Estimates from a network trained on simulations for possibly hypothetical materials (not calculations):

formula & functional & interfacial dipole energy [eV] \\
\hline
zinc-blende ZnTe(100)/rhombohedral BaTiO$_3$(11$\bar{2}$0) & ML-r2SCAN+rVV10 & 1.18 \\
orthorhombic Co$_2$Si(100)/cubic KZnF$_3$(110) & ML-r2SCAN+rVV10 & -0.84 \\
orthorhombic InSbS$_3$(001)/orthorhombic LaYO$_3$(110) & ML-r2SCAN+rVV10 & 2.01 \\
hexagonal InN(10$\bar{1}$0)/monoclinic LuNbO$_4$(010) & ML-r2SCAN+rVV10 & -0.33 \\
Fm-3m ZrC(100) on R3m InSe(0001) & ML-r2SCAN+rVV10 & -0.23 \\
P21/c MoO2(10-1) on R-3 MgTiO3(0001) & ML-r2SCAN+rVV10 & 0.29 \\
rutile IrO$_2$(110)/chalcopyrite ZnSnSb$_2$(110), lattice match 3 & ML-r2SCAN+rVV10 & 1.59 \\
Fm-3m Ag(111) on P63/mmc BaAgSb(10-10) & ML-r2SCAN+rVV10 & 0.92 \\
Fm-3m Pb(111) on Pnma Sb2S3(100) & ML-r2SCAN+rVV10 & -0.38 \\
antifluorite Mg$_2$Si(110)/cubic ScN(100) & ML-r2SCAN+rVV10 & 0.65 \\
Immm RbO(011) on P-3m1 SrMg2N2(0001) & ML-r2SCAN+rVV10 & -1.01 \\
cubic SiGe(110)/tetragonal Ba$_2$OTe(001) & ML-r2SCAN+rVV10 & 1.65 \\
thortveitite-type In$_2$Si$_2$O$_7$(110)/cubic NaBr(100) & ML-r2SCAN+rVV10 & 0.72 \\
D022 NbGa$_3$(001)/L-Mg$_2$NF(101) & ML-r2SCAN+rVV10 & 1.92 \\
cubic InAs(110)/cubic SrSe(100) & ML-r2SCAN+rVV10 & 1.05 \\
cubic BeS(110)/tetragonal CuGaSe$_2$(110) & ML-r2SCAN+rVV10 & -0.06 \\